Surrogate-model predictions

4H-silicon carbide, As_C–N_i center; surrogate hybrid DFT (HSE06); binding energy Eb (isolated defects minus complex) for As_C⁺ + N_i⁺ → (As_C–N_i)²⁺ -0.65 eV
monoclinic hafnia, Nb_Hf–F_i center; estimated hybrid DFT (HSE06) (remark: shallow levels aren't counted); ε(0/-) − Ev 3.97 eV